YInO3/KNbO3 heterojunction, pseudomorphic on BaSn0.5Ge0.5O3(001)
functional: an ML model of a dielectric-dependent hybrid with spin–orbit coupling
remark: this method failed a lab check
valence band offset Ev(YInO3) − Ev(KNbO3): -0.07 eV

PbHfO3/KTaO3 on SrSnO3(001)
functional: an ML model of a dielectric-dependent hybrid with spin–orbit coupling
remark: this method failed a lab check
valence band offset Ev(PbHfO3) − Ev(KTaO3): 0.85 eV

β-Ga1.5In0.5O3/β-Ga0.75Al1.25O3 heterojunction, pseudomorphic on β-Al0.5In0.25Ga1.25O3(001)
functional: an ML model of a dielectric-dependent hybrid with spin–orbit coupling
remark: this method failed a lab check
valence band offset Ev(β-In0.5Ga1.5O3) − Ev(β-Al1.25Ga0.75O3): 0.31 eV

SrHf0.5Ti0.5O3/YAl0.25In0.75O3 on Sr0.5Pb0.5TiO3(001)
functional: an ML model of a dielectric-dependent hybrid with spin–orbit coupling
remark: this method failed a lab check
valence band offset Ev(SrHf0.5Ti0.5O3) − Ev(YAl0.25In0.75O3): -0.31 eV

BiIn0.5Sc0.5O3/LaInO3 heterojunction, pseudomorphic on KTaO3(001)
functional: an ML model of a dielectric-dependent hybrid with spin–orbit coupling
remark: this method failed a lab check
valence band offset Ev(BiSc0.5In0.5O3) − Ev(LaInO3): 0.71 eV

Ba0.5Sr0.5Hf0.75Ti0.25O3/KTaO3 heterojunction, pseudomorphic on Ba0.5Pb0.5TiO3(001)
functional: an ML model of a dielectric-dependent hybrid with spin–orbit coupling
remark: this method failed a lab check
valence band offset Ev(Ba0.5Sr0.5Hf0.75Ti0.25O3) − Ev(KTaO3): -0.05 eV

AgTaO3/PbGe0.5Ti0.5O3 heterojunction, pseudomorphic on BiAl0.25Sc0.75O3(001)
functional: an ML model of a dielectric-dependent hybrid with spin–orbit coupling
remark: this method failed a lab check
valence band offset Ev(AgTaO3) − Ev(PbTi0.5Ge0.5O3): -0.33 eV

β-Al0.25In0.25Ga1.5O3/β-AlGaO3 on β-AlGaO3(−201)
functional: an ML model of a dielectric-dependent hybrid with spin–orbit coupling
remark: this method failed a lab check
valence band offset Ev(β-Al0.25In0.25Ga1.5O3) − Ev(β-AlGaO3): 0.40 eV

PbGe0.75Zr0.25O3/BaTiO3 heterojunction, pseudomorphic on SrTiO3(001)
functional: an ML model of a dielectric-dependent hybrid with spin–orbit coupling
remark: this method failed a lab check
valence band offset Ev(PbZr0.25Ge0.75O3) − Ev(BaTiO3): 0.50 eV

PbTiO3/AgTaO3 heterojunction, pseudomorphic on BaTiO3(001)
functional: an ML model of a dielectric-dependent hybrid with spin–orbit coupling
remark: this method failed a lab check
valence band offset Ev(PbTiO3) − Ev(AgTaO3): 0.55 eV

BaTi0.5Sn0.5O3/KSb0.75Ta0.25O3 heterojunction, pseudomorphic on PrScO3(001)
functional: an ML model of a dielectric-dependent hybrid with spin–orbit coupling
remark: this method failed a lab check
valence band offset Ev(BaSn0.5Ti0.5O3) − Ev(KTa0.25Sb0.75O3): 0.16 eV

β-Ga1.75Al0.25O3/β-Al1.25In0.25Ga0.5O3 heterojunction, pseudomorphic on β-Al0.75In0.25GaO3(010)
functional: an ML model of a dielectric-dependent hybrid with spin–orbit coupling
remark: this method failed a lab check
valence band offset Ev(β-Al0.25Ga1.75O3) − Ev(β-Al1.25In0.25Ga0.5O3): 0.18 eV

β-Al1.25In0.25Ga0.5O3/β-Ga0.5Al1.5O3 heterojunction, pseudomorphic on β-Al0.75Ga1.25O3(001)
functional: an ML model of a dielectric-dependent hybrid with spin–orbit coupling
remark: this method failed a lab check
valence band offset Ev(β-Al1.25In0.25Ga0.5O3) − Ev(β-Al1.5Ga0.5O3): 0.14 eV

YScO3/CaSnO3 heterojunction, pseudomorphic on CaSnO3(001)
functional: an ML model of a dielectric-dependent hybrid with spin–orbit coupling
remark: this method failed a lab check
valence band offset Ev(YScO3) − Ev(CaSnO3): 0.93 eV

Sr0.5Pb0.5Sn0.5Ti0.5O3/BaSn0.5Ge0.5O3 on SrTiO3(001)
functional: an ML model of a dielectric-dependent hybrid with spin–orbit coupling
remark: this method failed a lab check
valence band offset Ev(Sr0.5Pb0.5Sn0.5Ti0.5O3) − Ev(BaSn0.5Ge0.5O3): 1.06 eV

β-Al0.75In0.25GaO3/β-Al1.5In0.5O3 on β-Ga2O3(010)
functional: an ML model of a dielectric-dependent hybrid with spin–orbit coupling
remark: this method failed a lab check
valence band offset Ev(β-Al0.75In0.25GaO3) − Ev(β-Al1.5In0.5O3): 0.25 eV

β-Al0.5In0.25Ga1.25O3/β-Al1.25In0.25Ga0.5O3 heterojunction, pseudomorphic on β-Al0.75In0.5Ga0.75O3(001)
functional: an ML model of a dielectric-dependent hybrid with spin–orbit coupling
remark: this method failed a lab check
valence band offset Ev(β-Al0.5In0.25Ga1.25O3) − Ev(β-Al1.25In0.25Ga0.5O3): 0.30 eV

BiSc0.25Al0.75O3/LaGaO3 heterojunction, pseudomorphic on Ba0.5Pb0.5TiO3(001)
functional: an ML model of a dielectric-dependent hybrid with spin–orbit coupling
remark: this method failed a lab check
valence band offset Ev(BiAl0.75Sc0.25O3) − Ev(LaGaO3): 0.77 eV

Ag0.5Na0.5SbO3/YInO3 heterojunction, pseudomorphic on K0.5Ag0.5TaO3(001)
functional: an ML model of a dielectric-dependent hybrid with spin–orbit coupling
remark: this method failed a lab check
valence band offset Ev(Na0.5Ag0.5SbO3) − Ev(YInO3): 0.43 eV

β-AlGa0.75In0.25O3/β-Ga0.5Al1.5O3 heterojunction, pseudomorphic on β-Ga2O3(001)
functional: an ML model of a dielectric-dependent hybrid with spin–orbit coupling
remark: this method failed a lab check
valence band offset Ev(β-AlIn0.25Ga0.75O3) − Ev(β-Al1.5Ga0.5O3): 0.15 eV

Ca0.5Pb0.5Zr0.5Hf0.5O3/SrHfO3 on Sr0.5Pb0.5Hf0.75Sn0.25O3(001)
functional: an ML model of a dielectric-dependent hybrid with spin–orbit coupling
remark: this method failed a lab check
valence band offset Ev(Ca0.5Pb0.5Zr0.5Hf0.5O3) − Ev(SrHfO3): 1.44 eV

β-Ga0.5Al1.5O3/β-Ga1.75In0.25O3 heterojunction, pseudomorphic on β-In0.25Ga1.75O3(010)
functional: an ML model of a dielectric-dependent hybrid with spin–orbit coupling
remark: this method failed a lab check
valence band offset Ev(β-Al1.5Ga0.5O3) − Ev(β-In0.25Ga1.75O3): -0.07 eV

Ca0.5Pb0.5Zr0.75Sn0.25O3/LaScO3 heterojunction, pseudomorphic on LaInO3(001)
functional: an ML model of a dielectric-dependent hybrid with spin–orbit coupling
remark: this method failed a lab check
valence band offset Ev(Ca0.5Pb0.5Zr0.75Sn0.25O3) − Ev(LaScO3): 0.84 eV

β-Ga1.75In0.25O3/β-Ga0.75Al1.25O3 heterojunction, pseudomorphic on β-Ga2O3(001)
functional: an ML model of a dielectric-dependent hybrid with spin–orbit coupling
remark: this method failed a lab check
valence band offset Ev(β-In0.25Ga1.75O3) − Ev(β-Al1.25Ga0.75O3): 0.19 eV